Estimates, from a fitted model

Columns: ML-estimated bulk modulus B [GPa]; ML-estimated point of fusion [K]
TbFe0.98Co0.02O3 | 185, 2000
Mn2.93O0.01Si | 167, 1600
SbPt2 | 178, 1400
Be0.98Mg0.02H2 | 24.9, 650
Hf5Mn3 | 123, 1800
Ca3In0.92Al1.08Si3O12 | 137, 2000
PrBO3 | 120, 1800
MnGe2 | 93, 1000
Sb2C | 48.9, 990
Ga0.24Si0.76Cl3.4 | 8.6, 290
Ba0.4Te0.6 | 29.0, 1400
PbSr2Ge2O8 | 85, 1600
Y0.05Bi1.95O3 | 60, 1200
NdPPbO6 | 124, 1600
Au0.98Ag0.02 | 172, 1300
Cs0.92Rb0.08LiSO4 | 27.7, 1000
Sr2YMoO6 | 137, 2200
Pr0.8Nd0.2BPd3 | 138, 1500
rhombohedral NiAu3 (R-3m) | 172, 1200
cubic V2.2Co0.8O4 (Fd-3m) | 178, 2000
B0.46Al0.54H2 | 15.4, 530
Li1.99Cu0.01S | 40.9, 1600
SiNi4 | 206, 1500
Hf0.4ZrTa0.6TiNb | 109, 1700